1. CrS5Se [P-1]: ML-r²SCAN elastic constant C66 13 GPa
2. Al0.625Ga0.375As0.9375P0.0625/In0.0625Ga0.9375As0.8125P0.1875 on GaAs(001): ML-HSE06 + SOC estimated Eg(Al0.625Ga0.375As0.9375P0.0625) 2.0 eV